{"compound": "Ag2ZnGeTe2Se2", "space_group": "C2", "system": "(100) surface", "method": "ML-DFT (r2SCAN)", "r²SCAN adsorption energy of F [eV]": 0.41}
{"compound": "Si2GaC2P(310) surface", "space_group": "Cmc2_1, no. 36", "method": "ML-r²SCAN+rVV10", "ionization potential [eV]": 5.48}
{"compound": "orthorhombic YCrO3 (100)/cubic PbSe (110)", "method": "ML-r²SCAN+rVV10", "remark": "this method failed a lab check", "work of separation [J m⁻²]": 0.83}
{"compound": "Ta0.6Si0.4O2.3/3C-SiC stack", "method": "ML-r²SCAN with hybrid band edges", "remark": "a learned potential made the glass; this method failed a lab check", "electron injection barrier [eV]": 1.72}
{"compound": "zinc silicon phosphide(102) surface", "space_group": "I-42d, no. 122", "method": "ML-DFT (r2SCAN)", "γ_surf [J m⁻²]": 1.02}
{"compound": "K3Lu4Ti10N17", "space_group": "R-3m, no. 166", "method": "ML-hybrid DFT (HSE06)", "predicted electronic band gap [eV]": 0.00}
{"compound": "Tm2ScGa4Pt2Au6(211) surface", "space_group": "I4/mmm, no. 139", "method": "ML-r²SCAN+rVV10", "workfunction [eV]": 4.24}
{"compound": "Ca4GeAs(001) surface", "space_group": "P4/mmm, no. 123", "method": "an ML model of the study of adsorption in HSE06 (starting from r²SCAN's structures)", "CO adsorption energy (HSE06) [eV]": -1.07}